Estimates, from a fitted model

Columns: ML-estimated refractive index n; ML-estimated bulk modulus [gigapascals]; ML-estimated Debye temperature [K]
SbTeF7: 1.6, 16.8, 188
InBaSb2S8: 2.5, 25.4, 205
KYTe2O8: 1.8, 84, 357
RbSn2F5: 1.7, 20.1, 203
LiCsI2: 1.8, 13.5, 130
Ca4Si3Be3SeO12: 1.7, 108, 555
PbRb3Br5: 1.8, 11.5, 119
Mg4TeO7: 1.8, 152, 650
Cs2SeS4 [No. 62]: 2.0, 12.3, 141
NbCa2P3: 3.4, 62, 352
TlP2CuH8Cl5: 1.8, 14.2, 190
Ga2Ba3Ge3O12: 1.8, 87, 379
Ag3Be2As3CO13: 1.8, 74, 333
Zn0.57Cu0.43O [No. 225]: 2.3, 128, 396
AlTiNaO4: 1.8, 82, 532
AgCl4Rh: 2.3, 29.8, 168
Cr3Mg2Ag2O12: 2.2, 62, 359
Gd2O21P6Zn9: 1.8, 84, 385
Ba0.16Sr0.84CdSe2O6: 1.8, 45.4, 279
Ca3Al2O12K12: 1.7, 49.1, 352
H8PtN2F6: 1.5, 24.3, 295
MnNS3: 2.5, 33.5, 278
NdTbO3: 2.1, 150, 400
RbGeF3: 1.5, 14.7, 188
Pb0.589Cd0.146Zn0.146Ca0.119F2 [No. 225]: 1.7, 63, 249
NaH2AsO4: 1.5, 31.5, 342
Cd(NH3)2I2: 1.8, 15.9, 172
C3H6P4Se3: 2.2, 9.7, 190
Ge2N2S [Cmc21]: 2.2, 72, 449
BiBN2O8: 1.8, 32.1, 277
K2Zn2Se3O12: 1.6, 34.8, 300
Ni2Cr3Rb2O12: 1.9, 33.8, 310